Estimated by a model fitted to DFT

1. Fe3Al (110) (Fm-3m) on top of KH (100) (Fm-3m): ML-predicted r²SCAN+rVV10 (remark: this method failed a lab check: work of separation) work of separation 0.77 J/m²
2. Fm-3m Pd(110) on Cmce CoGe2(111): ML-predicted r²SCAN+rVV10 work of separation 3.73 J/m²
3. Pm-3m YAg(111) on R-3m SrCN2(11-20): ML-predicted r²SCAN+rVV10 (remark: this method failed a lab check: work of separation) work of separation 1.12 J/m²
4. CuInS2 (101) (I-42d) on top of SrZnF4 (101) (I41/a): ML-predicted r²SCAN+rVV10 work of separation 0.92 J/m²